Surrogate-model predictions

| Formula | Space group | Case | Theory | Remark | Result |
|---|---|---|---|---|---|
| tetragonal rutile SnO2 | - | Sc_Sn-F_O pair | ML-HSE06 | - | binding energy for F_O (q = +1) + Sc_Sn (q = -1) ⇌ (F_O–Sc_Sn) (q = 0) (positive means attraction) 0.84 eV |
| 2H-WS2 | P6_3/mmc, No. 194 | Ti_W-Nb_W pair | ML-estimated HSE06 | shallow levels aren't counted | triple acceptor level (2-/3-) above E_v 1.25 eV |
| HfZrO4 | Pc | Ag on Zr's site next to Sc on Hf's site, an ordered alloy | estimated HSE06 | - | binding energy for Ag_Zr (q = -2) + Sc_Hf (q = -1) ⇌ (Ag_Zr–Sc_Hf) (q = -3) (positive means attraction) -0.11 eV |
| monoclinic ZrO2 | - | V_Zr-Te_O pair | estimated HSE06 | - | binding energy for Te_O (q = +2) + V_Zr (q = 0) ⇌ (Te_O–V_Zr) (q = +2) (positive means attraction) 6.44 eV |
| cubic diamond (C) | - | O_i-P_C pair | estimated HSE06 | - | binding energy for p-type limit, E_F = E_v (positive means attraction) -0.08 eV |
| rutile GeO2 | P42/mnm | Ga on Ge's site next to P on Ge's site | surrogate HSE06 | - | binding energy for neutral defects (positive means attraction) 4.06 eV |
| alpha-quartz SiO2 | P3_221, No. 154 | Cd_Si-C_O pair | ML-HSE06 | - | binding energy for E_F = E_v + E_g/2 (positive means attraction) 2.12 eV |
| α-Al2O3 | R-3c | Cl on O's site next to P on Al's site | estimated HSE06 | - | binding energy for Cl_O (q = -1) + P_Al (q = -4) ⇌ (Cl_O–P_Al) (q = -5) (positive means attraction) 2.82 eV |
| molybdenite (MoS2) | P6_3/mmc, No. 194 | Sc_Mo-In_Mo pair | ML-estimated HSE06 | shallow levels aren't counted | transition level (3-/4-) above E_v 1.35 eV |
| SiC | P63mc | Cd migration by the vacancy mechanism, 4H, on Si's site, paired with a vacancy of Si, charge +2 | surrogate r²SCAN | - | migration barrier 4.07 eV |
| alpha-GaN | - | Cr_i-Be_i pair | ML-estimated HSE06 | shallow levels aren't counted | donor level (+/0) below E_c 0.08 eV |
| sphalerite-type CdTe | - | H_i-Sc_Cd pair | ML-HSE06 | - | binding energy for neutral defects (positive means attraction) 1.01 eV |